Surrogate-model predictions

According to ML-r²SCAN+rVV10, NaInSe2 (01-12) (R-3m) with a Cr (111) (Im-3m) overlayer (remark: this method failed a lab check: work of separation) has an interfacial work of separation of 2 J/m^2. At the ML-r²SCAN+rVV10 level, KLaO2 (10-14) (R-3m) with an YAg (100) (Pm-3m) overlayer (remark: this method failed a lab check: work of separation) shows an interfacial work of separation of 1.5 J/m^2. According to ML-r²SCAN+rVV10, NaErS2 (0001) (R-3m) with a Na (110) (Im-3m) overlayer (remark: this method failed a lab check: work of separation) has an interfacial work of separation of 0.6 J/m^2. According to ML-r²SCAN+rVV10, Cr (111) (Im-3m) with an In (101) (I4/mmm) overlayer has an interfacial work of separation of 2.6 J/m^2. At the ML-r²SCAN+rVV10 level, PtSe2 (0001) (P-3m1) with a Pt3Ge (101) (I4/mcm) overlayer shows an interfacial work of separation of 1.2 J/m^2. At the ML-r²SCAN+rVV10 level, BaTiO3 (110) (P4mm) with a Pt (100) (Fm-3m) overlayer (remark: this method failed a lab check: work of separation) shows an interfacial work of separation of 1.4 J/m^2. At the ML-r²SCAN+rVV10 level, Pm-3m KZnF3(110) on Pm-3m BaSnO3(110) shows an interfacial work of separation of 2.3 J/m^2. At the ML-r²SCAN+rVV10 level, MgGeP2 (100) (I-42d) with a PtIn2 (111) (Fm-3m) overlayer (remark: this method failed a lab check: work of separation) shows an interfacial work of separation of 1.2 J/m^2. According to ML-r²SCAN+rVV10, Ta (110) (Im-3m) with a WC (10-10) (P-6m2) overlayer has an interfacial work of separation of 6.1 J/m^2. At the ML-r²SCAN+rVV10 level, Co2B (101) (I4/mcm) with a HfIr3 (110) (Pm-3m) overlayer shows an interfacial work of separation of 5.3 J/m^2. According to ML-r²SCAN+rVV10, LiZnN (100) (F-43m) with a K2PtCl6 (100) (Fm-3m) overlayer has an interfacial work of separation of 0.7 J/m^2. According to ML-r²SCAN+rVV10, I41/amd Sn(100) on P63/mcm Sc5Si3(10-10) has an interfacial work of separation of 2.2 J/m^2. At the ML-r²SCAN+rVV10 level, HoMg (100) (Pm-3m) with a TaMoN (001) (P4/nmm) overlayer shows an interfacial work of separation of 2.2 J/m^2. According to ML-r²SCAN+rVV10, Pnma PrScO3(100) on Pnma CaSnO3(001) has an interfacial work of separation of 2.9 J/m^2. According to ML-r²SCAN+rVV10, Pb2ZrTiO6 (100) (I4mm) [perovskite (110)] with an Al (100) (Fm-3m) overlayer (remark: this method failed a lab check: work of separation) has an interfacial work of separation of 1.8 J/m^2. According to ML-r²SCAN+rVV10, R-3 La4Ti3O12(0001) on R-3c LaAlO3(0001) has an interfacial work of separation of 1.7 J/m^2. According to ML-r²SCAN+rVV10, Ta2Si (101) (I4/mcm) with a TiTe2 (0001) (P-3m1) overlayer has an interfacial work of separation of 1.4 J/m^2. At the ML-r²SCAN+rVV10 level, CuGaTe2 (103) (I-42d) with an Ir (100) (Fm-3m) overlayer (remark: this method failed a lab check: work of separation) shows an interfacial work of separation of 3 J/m^2. According to ML-r²SCAN+rVV10, ScGe2 (010) (Cmcm) with an Al (110) (Fm-3m) overlayer has an interfacial work of separation of 2.2 J/m^2. At the ML-r²SCAN+rVV10 level, Li2AgSb (100) (F-43m) with a ZrC (100) (Fm-3m) overlayer (remark: this method failed a lab check: work of separation) shows an interfacial work of separation of 1.3 J/m^2. At the ML-r²SCAN+rVV10 level, InGaP2 (100) (P-4m2) [zincblende (110)] with a BaTe2 (112) (I4/mcm) overlayer shows an interfacial work of separation of 0.8 J/m^2. According to ML-r²SCAN+rVV10, CdCN2 (01-12) (R-3m) with a Sn (110) (I41/amd) overlayer (remark: this method failed a lab check: work of separation) has an interfacial work of separation of 0.5 J/m^2. At the ML-r²SCAN+rVV10 level, Im-3m Na(100) on Fm-3m YSb(100) shows an interfacial work of separation of 0.6 J/m^2. According to ML-r²SCAN+rVV10, WSi2 (101) (I4/mmm) with a TiH2 (112) (I4/mmm) overlayer has an interfacial work of separation of 2.5 J/m^2. According to ML-r²SCAN+rVV10, LiO (11-20) (P63/mmc) with a CuGaS2 (110) (I-42d) overlayer has an interfacial work of separation of 0.9 J/m^2. At the ML-r²SCAN+rVV10 level, the interface between Zn (0001) and Si-ended W5Si3 (110) (W5Si3 type) (remark: this method has passed no lab check, and failed one on pairs that react) shows an interfacial work of separation of 1.8 J/m^2. According to ML-r²SCAN+rVV10, TaAs (103) (I41md) with a FePt (100) (P4/mmm) overlayer has an interfacial work of separation of 3.1 J/m^2. At the ML-r²SCAN+rVV10 level, WN (0001) (P-6m2) with a Hf3Te2 (001) (I4/mmm) overlayer shows an interfacial work of separation of 1.4 J/m^2. At the ML-r²SCAN+rVV10 level, the interface between Os (0001) and NbB (111) (CrB type) (remark: this method has passed no lab check, and failed one on pairs that react) shows an interfacial work of separation of 5.3 J/m^2. At the ML-r²SCAN+rVV10 level, BaZrO3 (110) (Pm-3m) with a NdOBr (001) (P4/nmm) overlayer shows an interfacial work of separation of 0.5 J/m^2. At the ML-r²SCAN+rVV10 level, PtGe2 (101) (Pnnm) with an YSi2 (001) (I41/amd) overlayer shows an interfacial work of separation of 2 J/m^2. At the ML-r²SCAN+rVV10 level, PbS (110) (Fm-3m) with a NaO (10-10) (P-62m) overlayer shows an interfacial work of separation of 1.3 J/m^2.